Task: estimate the ML-HSE06 result for the (101) surface plane of Cs2Cr(NO4)2·6H2O (space group P21/c) (from the bulk band edges).
Answer: ionization potential (IP) 7.6 eV

Task: estimate the ML-r2SCAN+rVV10 result for Li2CeZrSb8O15N (space group C2).
Answer: G 22 GPa

Q: What does ML-r2SCAN give for Sr3Zn9Ga3SiAu6 (space group P-42m)?
A: The unscreened plasma frequency is 5.1 eV.

Q: What does an ML model of the study of a defect (r2SCAN, against HSE06's band edges) give for Ni at the Ge position in BeGeAsP (space group Cc) (remark: further charges may be stable)?
A: The E_form (mid-gap Fermi level, growth conditions favoring the defect) is 1.7 eV.

Task: estimate the ML-r2SCAN with hybrid band edges result for a SiGe channel with an amorphous Sm2O3 dielectric (remark: a learned potential made the glass; this method failed a lab check; 4f levels left out).
Answer: ΔEc (insulator minus the semiconductor) 1.8 eV

Q: What does ML-r2SCAN+rVV10 with HSE06 band edges give for the tetragonal BaTiO3(100)/SrBi2Ta2O9(100) heterointerface?
A: The VBO (film relative to the substrate) is 0.2 eV.

Q: What does ML-r2SCAN+U give for Cs4Mn3(AsF6)F9 (space group Cmcm)?
A: The formation energy from the elements is -2.9 eV per atom.

Task: estimate the ML model of a dielectric-dependent hybrid with spin–orbit coupling result for a β-Al1.25In0.25Ga0.5O3/β-(AlxGa1−x)2O3 (x = 0.25) heterostructure on β-Y2O3(−201) (remark: this method failed a lab check).
Answer: CBO (second layer relative to the first layer) -0.4 eV

Q: What does ML-r2SCAN give for ScH2 on CdS(000-1)?
A: The γ_int is -1.5 J m⁻².

Task: estimate the ML-r2SCAN result for Pt3Te4 on InP(001).
Answer: γ_int 0.5 J m⁻²

Q: What does ML-r2SCAN give for CaHf2F10 (space group P-421m)?
A: The effective mass of a hole (m*h) is 16 m_0.

Q: What does ML-r2SCAN+rVV10 give for Ba4HfTh2ZrAs8 (space group P-1) (temperature: 300)?
A: The Tr(κL)/3 of the isotopically pure material at 300 K (BTE, r2SCAN functional) is 2.6 W m-1 K-1.

Task: estimate the ML-r2SCAN+rVV10 with HSE06 band edges result for Cd(0001) on top of baddeleyite-structured ZrO2(001).
Answer: Schottky barrier Φn 0.9 eV

Q: What does ML-r2SCAN+rVV10 give for tetragonal MoO2(100) deposited on NiS(11-20) (remark: this method failed a lab check)?
A: The W_sep is 0.7 J m⁻².

Task: estimate the ML-HSE06 result for a Pb vacancy defect in Rb2Pb2Te3 (space group C2/c) (remark: further charges may be stable).
Answer: (0/1-) charge transition level above the VBM 0.4 eV

Q: What does an ML model of the study of a defect (r2SCAN+rVV10, against HSE06's band edges) give for C on O's site in P2O5 (space group Pmma) (remark: further charges may be stable)?
A: The E_form (mid-gap Fermi level, growth conditions favoring the defect) is 4.0 eV.

Task: estimate the ML-r2SCAN result for the (112) surface of Mn2Si (space group P4/nmm).
Answer: work function Φ 4.4 eV

Task: estimate the ML-r2SCAN result for aluminum containing dissolved selenium at 750 kelvin.
Answer: ΔG_seg (bulk → GB) -0.9 eV

Task: estimate the ML-HSE06 result for CaYAgS3 (space group P21/m).
Answer: ion-clamped dielectric constant 5.7

Q: What does ML-r2SCAN give for amorphous SiO2/HfO2 with a mixed-oxide dipole layer (50% Ta, 50% Pb) (remark: a learned potential made the glass; this method failed a lab check; the HfO2 is largely crystalline)?
A: The threshold voltage shift is -0.53 V.

Task: estimate the ML-r2SCAN+U+rVV10 result for CoAuF6 (space group P-1).
Answer: G 19 GPa

Q: What does ML-PBEsol give for the (01-11) surface plane of Mg3NbAl2 (space group P-3m1)?
A: The E_surf is 1.1 J m⁻².

Task: estimate the ML-r2SCAN+U result for MgCaSn2O6 (space group C2/c) (evaluated at temperature T = 300 K).
Answer: lattice thermal conductivity without isotope scattering 5 W m-1 K-1

Task: estimate the ML-r2SCAN result for ScCrS3 (space group R-3) (evaluated at temperature T = 300 K).
Answer: lattice thermal conductivity without isotope scattering 9 W m-1 K-1

Task: estimate the ML-r2SCAN+rVV10 result for Ca2La2Sc2B2O11 (space group P21/m).
Answer: estimated energy gap 4.1 eV

Task: estimate the ML-r2SCAN with HSE06 band edges result for O on F's site in BaMgF4 (space group Cmc21) (remark: further charges may be stable).
Answer: (0/1-) charge transition level above the VBM 4.4 eV

Q: What does ML-r2SCAN give for ScPd3 deposited on BeTe(110)?
A: The γ_int is 0.4 J m⁻².

Q: What does ML-r2SCAN+rVV10 give for the (001) surface plane of PtTeSe (space group P21/m)?
A: The E_surf is 0.3 J m⁻².

Task: estimate the ML-r2SCAN result for dilute-limit Nb incorporation in Au.
Answer: solution energy relative to the elemental solute 0.1 eV

Task: estimate the ML model of the study of a defect (r2SCAN+rVV10, against HSE06's band edges) result for interstitial H in AgAlSSe (space group I212121) (remark: further charges may be stable).
Answer: E_form (mid-gap Fermi level, growth conditions favoring the defect) 1.7 eV

Task: estimate the ML-r2SCAN+rVV10 result for Hf21Sb37Se42 glass (remark: a learned potential made the glass).
Answer: density (d) 7.0 g/cm^3

Task: estimate the ML-r2SCAN result for YNi on CdS(10-10).
Answer: γ_int -2.0 J m⁻²